Surrogate-model predictions

- Im-3m Mo(100) on Pa-3 ZnSe2(100): ML-predicted r2SCAN+rVV10 (remark: this method failed a lab check: work of separation) work of interfacial separation 3.52 J m-2
- cubic CoSi(111) deposited on tetragonal CoSn2(100): ML-predicted r2SCAN+rVV10 work of interfacial separation 2.51 J m-2